At the ML-r2SCAN+rVV10 level, amorphous Al71Si16Hf7Zr6 oxide (remark: a learned potential made the glass) shows a formation energy of -3.24 eV per atom. According to ML-HSE06 + spin-orbit coupling, the interface of Ge0.875Si0.125 with Ga0.875Al0.125As grown on Si0.25Ge0.75(001) (remark: this method failed a lab check) has a CBO (Al0.125Ga0.875As − Si0.125Ge0.875) of 0.00 eV. According to ML-r2SCAN meta-GGA, the (310) face of Mo4ReSi10 (molybdenum rhenium silicide) (space group I4/m, no. 87) has a r²SCAN adsorption energy of H of -0.48 eV. According to ML-HSE06 hybrid DFT, the N_Ga defect in BaGa2Si2O8 (space group C2/c, no. 15) (remark: further charges may be stable) has a trap level Et − Ev (+1/0) of 2.43 eV. According to ML-r2SCAN meta-GGA, the Vac_Au⁰ defect in PdSrAuSi3 (palladium strontium gold silicide) (space group Fmmm, no. 69) (Au-rich) has a formation enthalpy of 1.64 eV. At the ML-r2SCAN+U level, YBi3O6 (space group P21/c) shows a hole effective mass mh* of 1.99 mₑ. At the ML-r2SCAN meta-GGA level, Cs7(CN)Br6 (space group P1, no. 1) shows an electron effective mass of 1.58 mₑ. According to ML-r2SCAN meta-GGA, Na2GeO3 (space group P31, no. 144) has an E_form of -1.93 eV per atom.